Approximate values: calculated results with some random noise added.

If approximate LDA (Quantum ESPRESSO, on a learned potential's structure) is used for the S-doped Mo Σ3(112) grain boundary (tight substitutional site, 2-fold cell), the resulting segregation energy per point defect is about -1.1 eV.
Turning to interstitial tantalum (Ta$_{\mathrm{i}}$) diffusion in β-silicon nitride (q = +2, unpaired electrons: 3), the approximate HSE06 E$_{m}$ along [0 0 1] amounts to about 1.80 eV.
The approximate HSE06 value of the E$_{m}$ along [0 1 0] for Zn migration by the vacancy mechanism in Al2O3 (C2/m, θ-phase, on Al's site, paired with a vacancy of Al, charge -4) (remark: The guest and the vacancy have formal charges of one sign, so they may repel, and be kept together only by the definition) is 1.9 eV.
Entry for a defect pair of oxygen-site carbon and oxygen-site nitrogen (C$_{\mathrm{O}}$–N$_{\mathrm{O}}$) in o-hafnia (No. 29): approximate r2SCAN pair binding energy (> 0 is attractive) for C$_{\mathrm{O}}^{0}$ + N$_{\mathrm{O}}^{-}$ → (C$_{\mathrm{O}}$-N$_{\mathrm{O}}$)$^{-}$ = about 0.8 eV.
Using approximate r2SCAN, we find that the interfacial segregation energy relative to bulk Al$_{0.5}$Ga$_{0.5}$As for the Al$_{0.5}$Ga$_{0.5}$As/GaAs(001) heterojunction with an interfacial C_As defect (incorporated dose: 1.56x10^14 at/cm2) is about -0.14 eV.
Method: approximate HSE06; property: pair binding energy (> 0 is attractive) for neutral defects; structure: a defect pair of silicon-site aluminum and silicon-site phosphorus (Al$_{\mathrm{Si}}$–P$_{\mathrm{Si}}$) in 3C-silicon carbide (No. 216) (remark: Al_Si(0) may not be converged); value: about 2.69 eV.
Result for zinc-site tin (Sn$_{\mathrm{Zn}}$) in ZnO (zinc(II) oxide) (remark: at or just beyond a band edge in HSE06), approximate HSE06 level, E$_{CBM}$ - E(+/0): -0.02 eV.
Entry for interstitial phosphorus (P$_{\mathrm{i}}$) diffusion in bulk 2H-tungsten diselenide (q = +1) (remark: r2SCAN's barrier changed by +0.12 eV from the smaller supercell to the larger, so it may not be converged in the cell's size; At the lowest form or the saddle a carrier is only weakly bound, and spreads over much of the supercell): approximate r2SCAN upper bound on the 3D migration barrier = about 1.87 eV.
Note that the approximate HSE06 pair binding energy (> 0 is attractive) for neutral defects for a boron–nitrogen divacancy (Vac$_{\mathrm{B}}$–Vac$_{\mathrm{N}}$) in h-boron nitride (remark: v_B can rearrange into a lower defect) is about 6.8 eV.
Checked the approximate r2SCAN+rVV10 work of separation for R-3m Ba3P2O8(01-15) on P4/nbm BaAl2Te4(100) and got 0.14 J/m².
Approximate HSE06 puts the E(2-/4-) - E$_{VBM}$ for a defect pair of aluminum-site germanium and a nitrogen self-interstitial (Ge$_{\mathrm{Al}}$–N$_{\mathrm{i}}$) in AlN (aluminum nitride) (remark: the host may rearrange around Ge_Al–N_i(-4); Ge_Al–N_i(-4) may not be converged) at 5.67 eV.
Density functional theory with approximate HSE06 + SOC puts the ΔΦ$_{Bn}$ for Sb for Ge in plane 4 (site 5, with 3 Ge and 1 Si as neighbours) at a contact of amorphous Ti0.50(Si,Ge)0.50 on Si0.5Ge0.5, wide sample 6 at about -0.5 eV.
The short answer is that the approximate r2SCAN+rVV10 with HSE06 band edges valence band offset of the film with respect to the substrate for Pnma YCuS2(101) on P4/nmm SnO(001) is about -1.39 eV.
The value we adopt for the approximate r2SCAN+rVV10 work of separation of P42/mnm SnO2(110) on P42/mbc PdSe(110) is about 0.3 J/m².
The approximate HSE06 result for the pair binding energy (> 0 is attractive) for Vac$_{\mathrm{Be}}^{2-}$ + Vac$_{\mathrm{O}}^{2-}$ → (Vac$_{\mathrm{Be}}$-Vac$_{\mathrm{O}}$)$^{4-}$ of a beryllium–oxygen divacancy (Vac$_{\mathrm{Be}}$–Vac$_{\mathrm{O}}$) in wurtzite beryllia (No. 186) (remark: v_Be–v_O(-4) is lower with its parts further apart; v_Be–v_O(-4) may not be converged) is about -1.9 eV.
Turning to a nitrogen–silicon divacancy (Vac$_{\mathrm{N}}$–Vac$_{\mathrm{Si}}$) in β-silicon nitride, the approximate r2SCAN metastable E(2-/3-) - E$_{VBM}$ amounts to about 2.12 eV.
For a SnSe/GaSe van der Waals heterostructure, approximate r2SCAN+rVV10 with HSE06 band edges gives the conduction band offset of the top layer with respect to the bottom layer as about 0.38 eV.
Question: For a PtTe$_{2}$/HfSSe van der Waals heterostructure (remark: unreliable, as it has next to no gap; this method failed a lab check: barrier for holes), what is the valence band offset of the bottom layer with respect to the top layer in approximate r2SCAN+rVV10 with HSE06 band edges? Answer: about -1.84 eV.
